Calculated results with some random noise added

HfSiO4 (space group I41/amd), complex of F at an O site and substitutional Ti on the Hf sublattice / approximate HSE06 / pair binding energy at total charge +1: 0.2 eV